the Ga0.875Al0.125As–AlP0.625As0.375 heterointerface, strained to GaAs (110) was studied in ML-HSE06 with spin–orbit coupling (remark: this method failed a lab check), where its hole barrier from the first layer into the second equals 0.72 eV. hexagonal LaNi4Al6 (P-6m2) was studied in ML-r2SCAN, where its estimated band gap equals 0.00 eV.